| Compound | Theory | Remark | Work of interfacial separation per unit area [J/m²] |
|---|---|---|---|
| Ga(010)/Y2SiO5(−111) | ML-r2SCAN+rVV10 | this method failed a lab check | 0.91 |
| RuAl(110)/YSi(010) | ML-r2SCAN+rVV10 | this method failed a lab check | 2.78 |
| Al3Sc(111)/MgGa2O4(001) | ML-r2SCAN+rVV10 | this method failed a lab check | 0.97 |
| In(101)/Ca-ended CaTiO3(010) | ML-r2SCAN+rVV10 | this method failed a lab check | 0.67 |
| Cu(111)/YF3(001) | ML-r2SCAN+rVV10 | this method failed a lab check | 0.59 |
| La(111)/TiAl-ended Ti3AlC(001) | ML-r2SCAN+rVV10 | this method failed a lab check | 2.16 |
| Al3Sc(111)/N-ended Ti3AlN(111) | ML-r2SCAN+rVV10 | this method failed a lab check | 2.85 |
| Ta(110) on NbN(110) (rock salt structure) | ML-r2SCAN+rVV10 | this method failed a lab check | 4.43 |
| Sb(0001)/NbO(110) | ML-r2SCAN+rVV10 | this method failed a lab check | 1.79 |
| Fe(110) on Ga-ended Ti2GaC(0001) (211 MAX structure) | ML-r2SCAN+rVV10 | this method failed a lab check | 3.85 |
| Sn(100)/BeAl2O4(101) | ML-r2SCAN+rVV10 | this method failed a lab check | 0.63 |
| Ag(111)/W-ended W2B(001) | ML-r2SCAN+rVV10 | this method failed a lab check | 3.18 |